# Estimates from a network trained on simulations for known or invented materials (not first-principles results)

## Al2Ca3As4 [C2/c, #15], Li dopant on a Ca site (Li_Ca)
ML-r2SCAN with HSE06 band edges results
remark: further charges may be stable
(+1/0) donor level above the valence band: 0.01 eV

## GaLuO3 [R-3c, #167], Lu interstitial (Lu_i)
ML-DFT-HSE06 results
remark: further charges may be stable
(+1/0) donor level above the valence band: 5.28 eV

## In4As3P [P-43m, #215], P interstitial (P_i)
ML-r2SCAN+rVV10 with HSE06 band edges results
remark: further charges may be stable
(+1/0) donor level above the valence band: 0.57 eV

## MgLi2Br4 [Cmmm, #65], Zn dopant on a Li site (Zn_Li)
ML-r2SCAN with HSE06 band edges results
remark: further charges may be stable
(+1/0) donor level above the valence band: 4.02 eV

## AuAsO4 [C2/c, #15], Mo dopant on an As site (Mo_As)
ML-DD-RSH-CAM results
remark: further charges may be stable
(+1/0) donor level above the valence band: 3.12 eV

## indium mononitride (InN) [P63mc, #186], H in an interstitial position (H_i)
ML-r2SCAN with HSE06 band edges results
remark: further charges may be stable
(+1/0) donor level above the valence band: 0.63 eV

## tin ditelluride (SnTe2) [P-3m1, #164], Sn interstitial (Sn_i)
ML-DFT-HSE06 results
remark: further charges may be stable
(+1/0) donor level above the valence band: 0.55 eV

## SnHfSi2O7 [C2, #5], Nb dopant on a Hf site (Nb_Hf)
ML-DFT-HSE06 results
remark: further charges may be stable
(+1/0) donor level above the valence band: 1.86 eV

## LuNbSe4 [I41/a], interstitial Nb
ML-DFT-HSE06 results
remark: further charges may be stable
(+1/0) donor level above the valence band: 0.85 eV

## Lu2CaO4 [P21/m, #11], O-site vacancy (V_O)
ML-r2SCAN with HSE06 band edges results
remark: further charges may be stable
(+1/0) donor level above the valence band: 4.07 eV

## indium antimonate (InSbO4) [P21/c, #14], Ge dopant on a Sb site (Ge_Sb)
ML-DD-RSH-CAM results
remark: further charges may be stable
(+1/0) donor level above the valence band: 1.31 eV

## molybdic anhydride (MoO3) [P21/c, #14], Se dopant on an O site (Se_O)
ML-r2SCAN with HSE06 band edges results
remark: further charges may be stable
(+1/0) donor level above the valence band: 2.52 eV

## boron monoarsenide (BAs) [F-43m, #216], Li in an interstitial position (Li_i)
ML-r2SCAN with HSE06 band edges results
remark: further charges may be stable
(+1/0) donor level above the valence band: 1.84 eV

## Ca3Ge2 [P43212, #96], Ge-site vacancy (V_Ge)
ML-r2SCAN with HSE06 band edges results
remark: further charges may be stable
(+1/0) donor level above the valence band: 0.54 eV

## aluminum orthoniobate (AlNbO4) [C2/m, #12], Hf dopant on an Al site (Hf_Al)
ML-DFT-HSE06 results
remark: further charges may be stable
(+1/0) donor level above the valence band: 4.46 eV

## Ga4In3YO12 [C2, #5], Ga interstitial (Ga_i)
ML-DFT-HSE06 results
remark: further charges may be stable
(+1/0) donor level above the valence band: 3.66 eV